# Estimates from a network trained on simulations

ML-r2SCAN with HSE06's shift run on 48Ga2O3·31B2O3·21P2O5 glass (remark: a learned potential made the glass; this method failed a lab check) finished: predicted E_Tauc = 5.18 eV
ML-r²SCAN run on Mn4WNb5 (space group P4/mmm, No. 123), neutral Nb vacancy, Nb-rich regime finished: E_f = 2.99 eV
ML-r2SCAN+rVV10 run on amorphous Ta67Nb23La10 oxide (remark: a learned potential made the glass) finished: per-atom formation energy = -3.07 eV/atom
ML-r2SCAN+rVV10 run on cubic NiAl(110) covered by cubic CaTe(100) (remark: this method failed a lab check) finished: work of separation per unit area = 0.86 J/m2
ML-r2SCAN+rVV10 with HSE06 band edges run on hexagonal MoP(0001) contact to anti-K2NiF4-type Ca4P2O(001) (remark: this method failed a lab check) finished: electron barrier height = 0.09 eV
ML-r2SCAN+rVV10 run on Al0.67W0.33O0.856N0.759 glass (remark: a learned potential made the glass) finished: Young's modulus = 152 GPa
ML-r²SCAN run on Nb3Os/AlGaN2(0001) finished: interfacial energy per unit area (γ_int) = 0.97 J/m2
ML-HSE06 run on Mo3I8 (space group P21/c) finished: predicted VBM–CBM gap = 2.29 eV
ML-r2SCAN+rVV10 with HSE06 band edges run on InMg2AgTe4 (space group I-42m, No. 121), Li atom occupying a Mg lattice site, under the most favorable growth conditions for the defect (remark: further charges may be stable) finished: energy of defect formation with the Fermi level at the gap centre = 0.20 eV
ML-r2SCAN+rVV10 run on FeB-structured TiSi(210)/Y(0001) interface (remark: this method failed a lab check) finished: interface separation energy = 2.73 J/m2
ML-r²SCAN run on Ba2Sc6ON (space group Fm-3m, No. 225) finished: G = 35.4 GPa
ML-HSE06 run on double perovskite OsPr2LiO6(21-1) slab, from the bulk band edges (remark: 4f levels left out) finished: ionization energy = 6.00 eV